Source of all values: a machine-learned model estimating the named method's output, not calculations or measurements. Some random noise has been added.

Entry for the complex formed by a gold interstitial and a chromium interstitial (Au_{i}–Cr_{i}) in o-hafnia (Pca21): ML-estimated HSE complex binding energy (neutral defects, energy cost of separating the pair) = 3.38 eV.
The E_bind (positive = bound) for neutral defects that ML-estimated HSE assigns to As on O's site next to interstitial Ni in hexagonal La2O3 (P-3m1) is 3.36 eV.
Result for the sodium-gold pair (Na<sub>i</sub>–Au<sub>i</sub>) in B1 MgO, ML-estimated HSE level, binding energy (positive if they attract) (between neutral defects): about 4.7 eV.
Q: What is the ML-estimated HSE binding energy Eb for neutral pair from neutral constituents (positive if bound) for a vacancy of P next to interstitial Li in zinc-blende InP (F-43m)? A: 0.82 eV.
For a defect pair of a palladium-for-tungsten substitution and a palladium-for-tungsten substitution in 2H-WS$_{2}$, the ML-estimated HSE pairing energy (isolated defects minus complex) for neutral defects is about 1.15 eV.
For the binding energy (positive if they attract) (between neutral defects) for Sc on Mg's site next to interstitial Au in MgO (Fm-3m), the ML-estimated HSE value is 3.84 eV.
Turning to a pair made of a vacant oxygen site and chromium on the nitrogen site (Va$_{O}$–Cr$_{N}$) in sinoite (disilicon dinitride oxide), the ML-estimated HSE binding energy (positive if they attract) (between neutral defects) amounts to about 3.2 eV.
For the pairing energy for neutral pair from neutral constituents (energy released on pairing) for a complex of P-site As and Co at an interstitial site (As_P–Co_i) in gallium monophosphide, the ML-estimated HSE value is 0.78 eV.
